Output of a DFT surrogate for known or invented materials

According to ML-DFT (r2SCAN), the (010) surface of ZrV in Cmcm has a γ_surf of 1.61 J m⁻². According to ML-hybrid DFT (HSE06), Al7Ge8BO28 in C2 (remark: without LO-TO splitting) has an ω_max(Γ) of 1083 1/cm. At the ML-r2SCAN+rVV10 level, amorphous 68.4HfO2-31.6Sc2O3 (mol%) (remark: a learned potential made the glass) shows an energy of formation ΔEf of -3.77 eV atom⁻¹. According to ML-DFT (r2SCAN), Hf4Sn4RhW3 in Cc has a shear modulus μ of 67 GPa. At the ML-r2SCAN+rVV10 level, the (001) surface of Ni15S32 in C2/m shows a γ_surf of 0.38 J m⁻². According to ML-DFT (r2SCAN), SrP10 in Cmc21 has an ε∞ of 8.6. According to ML-DFT (PBEsol), the (30-31) surface of NbAlB4 in P6/mmm has a workfunction of 4.41 eV. At the ML-HSE06 with spin–orbit coupling level, the ZnO–Ga0.75In0.25N heterointerface on Al0.6875Ga0.3125N(0001) (remark: this method failed a lab check) shows a conduction-band edge of In0.25Ga0.75N above that of ZnO of -0.34 eV. At the ML-DFT (r2SCAN) level, a dilute Ba solute in W in Pm-3n shows a dissolution energy from the elemental solute of 7.35 eV. At the ML-DFT (r2SCAN) level, V2Rh2C in R-3m shows a shear modulus μ of 123 GPa. According to ML-DFT (r2SCAN), amorphous Si80Al15Y5 oxide (remark: a learned potential made the glass) has a per-atom formation energy of -2.98 eV atom⁻¹. At the ML-hybrid DFT (HSE06) level, amorphous 36.1Y2O3-47.6SiO2-16.3MgO (mol%) (remark: a learned potential made the glass) shows a predicted bandgap energy with band tails included of 5.47 eV. At the ML-r2SCAN+rVV10 level, a Ta2GaC (0001)/GeAsSe (001) junction (remark: this method failed a lab check) shows a work of separation per unit area of 2.53 J m⁻². According to ML-DFT (r2SCAN), In2Ni3O8 in C2/m has an effective mass of electrons of 1.75 mₑ. According to ML-r2SCAN+rVV10, the (001) surface of C6H11N2O4P in P1 has a γ_surf of 0.18 J m⁻². According to ML-DFT (r2SCAN), the interface between YSn3 and β-Ga2O3 (-201) has an interface energy of -1.96 J m⁻². At the ML-r2SCAN+rVV10 with HSE06 band edges level, the Re (0001)/monolayer MoS2 contact (remark: this method failed a lab check) shows an n-type Schottky barrier height of 0.60 eV. At the ML-DFT (r2SCAN) level, the interface between LaRh3 and Ga2AsSb (001) shows an interface energy of -0.51 J m⁻². According to ML-DFT (r2SCAN), Ti9Ga4Ni2B14 in Fm-3m has a predicted band-gap energy of 0.00 eV. According to ML-hybrid DFT (HSE06), CdGa2PbP4 in I-4 has a predicted band-gap energy of 0.87 eV. According to ML-r2SCAN with HSE06 band edges, an interstitial H atom (H_{i}) in Ac2SOF2 in P3 (in the growth that favours it most) (remark: further charges may be stable) has an E_form (EF at midgap) of 1.22 eV. According to ML-r2SCAN with HSE06 band edges, Li vacancy in LiBSeP in Cc (in the growth that favours it most) (remark: further charges may be stable) has an E_form (EF at midgap) of 0.46 eV. According to ML-r2SCAN+rVV10 with HSE06 band edges, a vanadium-for-Se substitution in ordered Cd0.5Zn0.5Se in I-42d (in the growth that favours it most) (remark: further charges may be stable) has an E_form (EF at midgap) of 2.55 eV. According to ML-G0W0 with spin-orbit coupling, Si3Ge14Mo7O48 in P312 has a predicted band-gap energy of 2.78 eV. At the ML-DFT (r2SCAN) level, Al6Cu3Sn4Au15S2 in P2_1/m shows a bulk modulus K of 101 GPa. At the ML-DFT (r2SCAN) level, CaYAlTiO6 in Pc shows a formation enthalpy of -3.54 eV atom⁻¹. According to ML-r2SCAN+rVV10, the As (0001)/monolayer InSe contact has a Wad (unrelaxed) of 0.23 J m⁻². According to ML-r2SCAN and r2SCAN+rVV10, C5H5Br2N3 in Pbcn has a total (electronic + ionic) dielectric constant of 4.31. According to ML-r2SCAN+rVV10, NaMgAgGeTeS3 in P-1 has a predicted band-gap energy of 1.66 eV. According to ML-HSE06+D3, NaSr3GeSe3 in I-43m has a formation enthalpy of -1.70 eV atom⁻¹. At the ML-r2SCAN+rVV10 level, the NiTe2/monolayer GaTe contact shows a Wad (unrelaxed) of 0.25 J m⁻². At the ML-r2SCAN+rVV10 level, monolayer GaSe on Mo(111) shows a Wad (unrelaxed) of 2.38 J m⁻².